However they are worded, all statements below give machine-learned estimates of the named method's results, not calculations or measurements. Some random noise has been added.

The predicted best-site segregation energy (interface minus semiconductor interior) for the Ti interstitial at the Ge(110) face beneath a layer of Er3Si5 (AlB2 type with ordered vacancies) (remark: an idealized interface), using ML-predicted r2SCAN, is about -3.19 eV.
Applied to the first-neighbour pair formed by a vacancy left by a missing Sn atom and Nb on the Sn sublattice in SnO2 (P42/mnm) (remark: all defects neutral), ML-predicted HSE06 gives the pair binding energy as 2.9 eV.
ML-predicted r2SCAN | the H interstitial sitting between the NiSi (MnP type) film and the Ge(110) surface (remark: an idealized interface) | dopant segregation energy (positive if the dopant prefers the semiconductor interior to every interface site) | -1.1 eV
Evaluating the interstitial detachment energy (cost of moving the added interstitial far from the cluster, all species neutral) for the defect in Ge (Fd-3m) made by adding an interstitial Cr atom to a vacancy decorated with one Se on adjacent substitutional sites with ML-predicted HSE06 gives 2.8 eV.
Next is the nearest-neighbour pair of W on a host lattice site and Sb substituting for Ge in Ge (Fd-3m), where ML-predicted HSE06 puts the neutral-pair binding energy (positive when the pair is more stable than its separate neutral parts) at 1.4 eV.
Evaluating the binding energy (energy released when two neutral defects form a neutral pair) for a defect pair in GeO2 (P3121) with a single Mo atom replacing Ge next to Fe at an interstitial site with ML-predicted HSE06 gives 3.5 eV.
In the case of a complex of interstitial Fe and P on the Hf sublattice at nearest-neighbour separation in monoclinic HfO2 (remark: all defects neutral), the pair binding energy from ML-predicted HSE06 is 4.45 eV.
For the Ca5Ge3/Si(001) interface with one Na atom in an interstitial position (remark: an idealized interface), the solute segregation energy (energy with the dopant at its preferred interface site less that with it in the semiconductor) at the ML-predicted r2SCAN level of theory is -1.19 eV.
The ML-predicted r2SCAN data give the relaxed work of adhesion for an overlayer of Cu(111) on Ti-ended 211 MAX-type Ti2SC(0001) with F at a coverage of 0.50 ML at the buried interface (remark: not checked against measurements) as 0.3 J/m².
The relaxed interfacial work of separation for the interface between Os(0001) and GeO2(110) (rutile structure) containing an amount of S equivalent to 0.50 ML (remark: not checked against measurements), according to ML-predicted r2SCAN, is about 0.0 J/m².
Using ML-predicted r2SCAN, we find that the best-site segregation energy for interstitial Pd at the buried interface of RhSn2-covered Si(001) (remark: an idealized interface) is about -1.5 eV.
Density functional theory with ML-predicted r2SCAN+rVV10 puts the work of adhesion (energy per area to part the interface into relaxed surfaces, leaving the impurity where the energy is lower) for Au(111) bonded to MgWO4(010) (wolframite structure) with a sheet density of 1.2e15 P atoms per cm² in between (remark: this method failed a lab check: a work of adhesion's change between two substrates) at 0.24 J/m².
Note on the Co(0001)/corundum-type In2O3(11-20) stack with C impurities at 9.4e14 cm⁻² between the layers (remark: not checked against measurements): relaxed interfacial work of separation with ML-predicted r2SCAN is 1.7 J/m2.
